Predictions of a model fitted to DFT (not first-principles results).

With ML-r²SCAN, we obtain for Y2Na3BiS6 in C2/m a me* of 0.86 mₑ.
Calculations on Rb2PdH4 in Cm with ML-r²SCAN yield a me* of 1.05 mₑ.
Calculations on YAgSSe in Cmm2 with ML-r2SCAN+rVV10 yield a me* of 0.39 mₑ.
With ML-r²SCAN, we obtain for NaZr2Ag3W2O12 in P21/c a me* of 0.84 mₑ.
With ML-r2SCAN+rVV10, we obtain for K2YLaS4 in P21212 a me* of 0.70 mₑ.
With ML-r2SCAN+rVV10, we obtain for C20H20Br4Cl2Al4 in P-1 a me* of 4.5 mₑ.
With ML-r2SCAN+rVV10, we obtain for Cs2K4CaCeS6 in P-1 a me* of 44 mₑ.
With ML-r2SCAN+U, we obtain for Sr2Fe3Nb(PO4)6 in R3 a me* of 34 mₑ.
With ML-r2SCAN+rVV10, we obtain for BiP3O9 in P21/c a me* of 1.88 mₑ.
Calculations on Ca15MgSe9Br6Cl8 in Ibam with ML-r2SCAN+rVV10 yield a me* of 0.70 mₑ.
With ML-r2SCAN+U, we obtain for PuGeF7 in P21 a me* of 18.6 mₑ.
Calculations on Ce4ThO10 in I4/m with ML-r²SCAN yield a me* of 17.1 mₑ.
With ML-r2SCAN+U+rVV10, we obtain for (NH4)2Ni(H2As2O7)2·2H2O in P-1 a me* of 0.56 mₑ.
With ML-r²SCAN, we obtain for Sr3Hf3GeO11 in P1 a me* of 0.69 mₑ.
With ML-r²SCAN, we obtain for Li2Zr(PO4)2 in C2/c a me* of 4.5 mₑ.
Calculations on Li3MgCu3As2S10 in P21/c with ML-r²SCAN yield a me* of 1.20 mₑ.